Calculated results with some random noise added

monoclinic HfO₂ (P2₁/c, monoclinic), complex formed by Li in an interstitial position and Sr incorporated on the Hf sublattice
functional: approximate HSE06
remark: the host may rearrange around Sr_Hf–Li_i(+2); a lower state of Sr_Hf–Li_i(+2) may be missing; the host may rearrange around Sr_Hf–Li_i(+1)
trap depth Ec − Et (2+/+): 5.62 eV

α-Al2O3 (R-3c), Mg on Al's site next to Zn on Al's site
functional: approximate HSE06
trap depth Ec − Et (-/2-): 6.42 eV

alpha-quartz SiO2 (P3221), Mg on Si's site
functional: approximate HSE06
remark: the host may rearrange around Mg_Si(0)
trap depth Ec − Et (0/-): 5.42 eV

AlN, complex formed by C incorporated on the N sublattice and Be incorporated on the Al sublattice
functional: approximate HSE06
trap depth Ec − Et (0/-): 3.81 eV

HfZrO₄ (Pc, monoclinic), complex formed by Ti incorporated on the Hf sublattice and La incorporated on the Hf sublattice, an ordered alloy
functional: approximate HSE06
remark: the host may rearrange around La_Hf–Ti_Hf(+1); the host may rearrange around La_Hf–Ti_Hf(+2)
trap depth Ec − Et (2+/+): 4.96 eV